Compound & Symmetry & Case & Functional & Remark & Result \\
\hline
amorphous silicon yttrium oxynitride (Y/(Si+Y) = 0.32, N/(N+O) = 0.37) & - & - & ML-r²SCAN & a learned potential made the glass & formation energy -2.46 eV atom⁻¹ \\
amorphous Ge18Si24S58 & - & - & an ML model of a learned potential & - & density (d) 2.19 g/cm^3 \\
fcc metallic silver & - & Mn as a dilute alloying solute & ML-r²SCAN & - & solution enthalpy referenced to the pure solute element 0.21 eV \\
Hg5 La2 Te3 & Cmmm & - & ML-r²SCAN & - & bulk modulus B_0 36.6 GPa \\
Ba7 Ga4 K1 Nb4 O24 & P-43m & - & ML-r²SCAN & - & G 96 GPa \\
Al4 Cu7 Rh3 & C2/m & - & ML-r²SCAN & - & Drude plasma frequency 4.77 eV \\
Ti5Si3(0001)/trigonal SiO2(10-11), fit 2 & - & - & ML-r2SCAN+rVV10 with HSE06 band edges & this method failed a lab check & E_c − E_F at the interface 2.59 eV \\
ErAuSn & P63mc & - & ML-r²SCAN & - & G 48.3 GPa \\
Pnma GdGaO3(110) on Pm-3m BaSnO3(110) & - & - & ML-r2SCAN+rVV10 with HSE06 band edges & 4f levels left out & valence band offset ΔE_v (positive if lower in BaSnO3) 0.06 eV \\
Be1 In2 N4 Si1 & I-4 & - & ML-r²SCAN & - & estimated electronic band gap 2.00 eV \\
Br8 Li3 Mn1 Na3 & R-3m & - & ML-r2SCAN+U+rVV10 & - & m_h* 2.39 m₀ \\
Na4 Se4 Sn1 & P-43n & (110) slab & ML-r2SCAN+rVV10 & - & surface energy 0.38 J/m^2 \\
CaRhPdZn & I-4m2 & - & ML-r²SCAN & - & Drude plasma frequency 4.53 eV \\
cubic CdS(110)/MgSc2S4(100) interface & - & - & ML-r2SCAN+rVV10 & this method failed a lab check & ideal work of separation 1.06 J/m^2 \\
Bi3 Nd1 S6 & P2_1/m & - & ML-r2SCAN+rVV10 & - & E_f -0.94 eV atom⁻¹ \\
amorphous Ca93Lu7 oxide & - & - & ML-r²SCAN & a learned potential made the glass & ε(0) 13.8 \\